Approximate values from a learned model (not first-principles results):

ML-DFT-r2SCAN run on LaK6Sb3 [#71], (010) facet finished: IP = 2.3 eV
ML-r²SCAN+rVV10 run on CdNa2SiS4 [#62], (100) facet finished: IP = 5.6 eV
ML-DFT-r2SCAN run on Hf2PbN4 [P2/m], (111) surface finished: IP = 4.9 eV
ML-DFT-r2SCAN run on Ca3P2O8 [#14], (010) facet finished: IP = 6.4 eV